Estimates, from a fitted model

Columns: ML-estimated fundamental band gap [eV]; ML-estimated coefficient of thermal conductivity [W/(cm K)]
BBe₂Br₂O₃Rb | 7.06 0.0253
C2/m Ba3Ti0.2Zr1.8MoO9 | 1.37 0.0373
S₅SbScZn₂ | 1.82 0.0117
BiCu₂Se₄Si | 1.28 0.0091
NiSiO3 | 4.65 0.071
MnSiGeSe4 | 1.73 0.0113
In₂Se₀.₃S₂.₇ | 2.03 0.0161
C₂N₂Se₂Zn | 3.76 0.0237
ZnSe0.75Te0.25 | 2.31 0.063
CaO₈Si₆ | 3.89 0.0419
Na₀.₇₃Rb₀.₂₇YbCuS₃ | 1.38 0.0136
Ta₀.₄Nb₀.₆BiO₄ | 2.87 0.0119
LiPr2Cd7P7 | 1.00 0.0232
DyCl0.05Br0.95O | 5.35 0.0282
La₀.₉Lu₀.₁F₁.₉ | 1.73 0.0355
V₂Cu₂.₈₅Co₀.₁₅Bi₄O₁₄ | 1.86 0.0175
CaCu2P2O8 | 2.85 0.0321
Tb₀.₉₆Dy₀.₀₄Li₃Te₃ | 1.57 0.0115
Dy₆Mo₂O₁₅W | 1.05 0.0265
C₂CaS₂Sb₂ | 1.98 0.0205
Cu₂Zn₀.₇₆Cd₀.₂₄SnS₄ | 1.46 0.0323
orthorhombic Br₆Pb₄Se₀.₉₇Te₀.₀₃ (No. 44) | 2.59 0.00342
KTe₂Tl | 0.84 0.0063
AsAuO₄ | 2.69 0.070